Values estimated by a neural network for materials that may not exist (not simulated directly):

Formula & Symmetry & Theory & Predicted band gap [eV] \\
\hline
Li5AlH2F6 & P4332 & ML-DFT-HSE06 & 7.15 \\
C3H8S2 & #14 & ML-DFT-HSE06 & 4.99 \\